# Neural-network predictions for materials that may not exist (not simulated directly)

We ran ML-r2SCAN+U on CuNi(SeO4)2 (space group P21/c) and found that its inverse volume compressibility is 66 GPa. We ran ML-r²SCAN on orthorhombic Mg₂GaSbN₄ (space group Pmn2₁, #31) and found that its inverse volume compressibility is 141 GPa. When rhombohedral CaLaSbS (space group R3m, #160) is calculated with ML-r2SCAN+rVV10, the inverse volume compressibility is 55 GPa. When LaTe2GeAs (space group P4/nmm) is calculated with ML-r²SCAN, the inverse volume compressibility is 46 GPa. We ran ML-r2SCAN+rVV10 on orthorhombic GeSeF₂ (space group Pnna, #52) and found that its inverse volume compressibility is 12 GPa. We ran ML-r²SCAN on hexagonal Mg₆RhIn₂ (space group P6̄2m, #189) and found that its inverse volume compressibility is 53 GPa. When orthorhombic Ti₂Ni₃Rh₃ (space group Pmmm, #47) is calculated with ML-r²SCAN, the inverse volume compressibility is 227 GPa. We ran ML-r²SCAN on trigonal Hf₂PtGe₂ (space group P3̄1m, #162) and found that its inverse volume compressibility is 155 GPa. When Ti2TlIn14Sn7S32 (space group C2/m) is calculated with ML-r2SCAN+rVV10, the inverse volume compressibility is 40 GPa. We ran ML-r²SCAN on TaNiPdAuN (space group R3m) and found that its inverse volume compressibility is 216 GPa. We ran ML-r²SCAN on CaYAuZn (space group P4mm) and found that its inverse volume compressibility is 58 GPa. We ran ML-r2SCAN+rVV10 on monoclinic InAg₂Ge₂Te₅ (space group C2, #5) and found that its inverse volume compressibility is 35 GPa.